Neural-network predictions for real and hypothetical materials (not simulated directly)

| Compound | Symmetry | Case | Method | ΔEf [eV] |
|---|---|---|---|---|
| cubic ZrSc5Mn2AlN | Fd-3m | neutral manganese-site vacancy (VMn), Mn-rich regime | ML-r2SCAN meta-GGA | 1.20 |